1. Pd4Au3Al (space group I4/mmm), (100) surface: ML-r2SCAN meta-GGA workfunction 4.97 eV
2. ScMnMgS4 (space group C2/c), single Sc ↔ Mg site swap, charge: 0: ML-r2SCAN meta-GGA energy cost of swapping two nearby atoms 0.12 eV
3. ruthenium containing dissolved rhodium at 450 kelvin: ML-r2SCAN meta-GGA free energy of grain boundary segregation -0.19 eV
4. Pb3GeSe8 (space group P-3m1): ML-G0W0 with spin-orbit coupling predicted VBM–CBM gap 0.35 eV
5. Ca2BaGe3O9 (space group P-1): ML-r2SCAN meta-GGA formation energy per atom -2.53 eV/atom
6. ordered Zr0.8Ti0.2 (space group Ibam), (010)-oriented surface: ML-r2SCAN meta-GGA surface energy γ 1.71 J m⁻²
7. WMo4Cu2O11 (space group P21/c): ML-r2SCAN+U mh* 5.2 m₀
8. ordered Na1.5Li0.5CN2 (space group R-3), (32-51)-oriented surface: ML-r2SCAN meta-GGA VBM depth below vacuum 4.19 eV
9. Pd27Mo2NbTi6 (space group P-6m2): ML-r2SCAN meta-GGA bulk modulus B 203 GPa
10. Nb4Ca5O15 (space group P-3m1), vacancy-mediated O self-diffusion, ion charge: -2, path: the easiest: ML-r2SCAN on a learned potential's paths Em 0.80 eV
11. TaSe2/1L SnS2 contact: ML-r2SCAN+rVV10 with HSE06 band edges (remark: this method failed a lab check) electron barrier height 0.65 eV
12. Sc2HfSe (space group C2/m), (001)-oriented surface: an ML model of the study of adsorption in HSE06+D4 (starting from r2SCAN's structures) adsorption energy of hydrogen from HSE06 with the D4 dispersion correction -1.39 eV
13. cubic Co2FeAl(100) on a tetragonal RbN3(001) substrate: ML-r2SCAN+rVV10 with HSE06 band edges (remark: this method failed a lab check) electron barrier height 2.88 eV
14. In0.44Zn0.26Te0.24Sb0.06 glass: ML-r2SCAN meta-GGA (remark: a learned potential made the glass) static dielectric constant 25.6
15. amorphous Y75W25 oxide: ML-r2SCAN meta-GGA (remark: a learned potential made the glass) static dielectric constant 17.7
16. KH4C2PO6 (space group P21), P on K's site: ML-HSE06 hybrid DFT (remark: further charges may be stable) trap level Et − Ev (-1/0) 5.01 eV